Values estimated by a neural network for real and hypothetical materials:

[an ML model of the study of a defect (r2SCAN, against HSE06's band edges)] TaYO4 (P2/c, monoclinic), substitutional Ti impurity at the Ta site (Ti_Ta) (remark: further charges may be stable): defect formation energy E_f (E_F at midgap, most favorable chemical potentials) = -0.18 eV
[ML-r2SCAN+rVV10 with HSE06 band edges] MgLa2S4 (Fd-3m, cubic), substitutional Pr impurity at the La site (Pr_La), optimal growth conditions for forming the defect (remark: further charges may be stable): formation energy ΔE_f with the Fermi level at the center of the bandgap = 0.14 eV
[an ML model of the study of a defect (r2SCAN, against HSE06's band edges)] MgO, substitutional H impurity at the O site (H_O) (remark: further charges may be stable): defect formation energy E_f (E_F at midgap, most favorable chemical potentials) = 1.35 eV
[ML-r2SCAN with HSE06 band edges] SiC (P63mc, hexagonal), substitutional P impurity at the C site (P_C), optimal growth conditions for forming the defect (remark: further charges may be stable): formation energy ΔE_f with the Fermi level at the center of the bandgap = 1.36 eV
[ML-r2SCAN with HSE06 band edges] Ra2SiO4 (P21/c, monoclinic), substitutional K impurity at the Ra site (K_Ra), optimal growth conditions for forming the defect (remark: further charges may be stable): formation energy ΔE_f with the Fermi level at the center of the bandgap = -1.03 eV
[an ML model of the study of a defect (r2SCAN, against HSE06's band edges)] AlP (F-43m), Si on P's site (remark: further charges may be stable): defect formation energy E_f (E_F at midgap, most favorable chemical potentials) = 1.36 eV
[ML-r2SCAN with HSE06 band edges] C13H18N2OS (Cc, monoclinic), antisite N on the S sublattice (N_S), optimal growth conditions for forming the defect (remark: further charges may be stable): formation energy ΔE_f with the Fermi level at the center of the bandgap = 1.95 eV
[ML-r2SCAN+rVV10 with HSE06 band edges] Se (P3121, trigonal), Bi substitutional (Bi_Se), optimal growth conditions for forming the defect (remark: further charges may be stable): formation energy ΔE_f with the Fermi level at the center of the bandgap = 1.11 eV